Approximate values from a learned model for possibly hypothetical materials.

With an ML model of a learned potential, we obtain for a-S44Ga22As18Sb8Se8 a mass density ρ_m of 3.84 g cm⁻³.
With ML-DFT-r2SCAN, we obtain for the interface between Ti3Pt and ZnO(0001) an interfacial energy of -4.40 J/m^2.
With ML-DFT-HSE06, we obtain for Nb on Ti's site in TiSn3O8 [Immm] (remark: further charges may be stable) a charge-state transition level (+/0) referenced to the VBM of 2.88 eV.
With ML-DFT-r2SCAN, we obtain for rhombohedral BaUO4 [R-3m] a static relative permittivity of 18.6.
With ML-DFT-r2SCAN, we obtain for tetragonal Nb3Ir4Zn [P4/mmm] an unscreened plasma frequency of 6.49 eV.
With an ML model of a learned potential, we obtain for a-Te70Se13As10Si7 a mass density ρ_m of 5.20 g cm⁻³.
Calculations on Ge covered by Ta0.9In0.1O2.4 with ML-r2SCAN with hybrid band edges (remark: a learned potential made the glass; this method failed a lab check) yield a conduction band offset (CBO, the insulator minus the semiconductor) of 1.62 eV.
Calculations on tetragonal Ba4TiAu5 [P4/mmm] with ML-DFT-r2SCAN yield an unscreened plasma frequency of 3.65 eV.
With ML-DFT-r2SCAN, we obtain for orthorhombic Ir2GeSi [Pmn2_1] an unscreened plasma frequency of 4.59 eV.
With ML-HSE06 with spin–orbit coupling, we obtain for Al0.75Ga0.25As0.0625Sb0.9375/HgTe, coherently strained to (001)-oriented InAs (remark: this method failed a lab check) a conduction-band edge of the second layer above that of the first layer of -1.13 eV.
Calculations on amorphous Zr77B20Ta3 alloy with ML-DFT-r2SCAN (remark: a learned potential made the glass; the modulus is about 15% above a fully relaxed glass's) yield an elastic modulus of 86 GPa.
With an ML model of a learned potential, we obtain for amorphous Mg66Al22Sc12 oxide a mass density ρ_m of 3.08 g cm⁻³.
Calculations on orthorhombic SrCo2Be(PO4)3 [Imma] with ML-DFT-HSE06 yield a predicted energy band gap of 3.51 eV.
Calculations on rhombohedral PdMgPt [R-3m] with ML-DFT-r2SCAN yield a bulk modulus B_0 of 149 GPa.
With ML-DFT-r2SCAN, we obtain for Ba8Mg4Al4As3N9 [P222] a ΔH_f of -1.06 eV atom⁻¹.
Calculations on face-centered cubic Pt(111) on a cubic GaP(110) substrate with ML-r2SCAN+rVV10 with HSE06 band edges (remark: this method failed a lab check) yield an n-type SBH of 1.15 eV.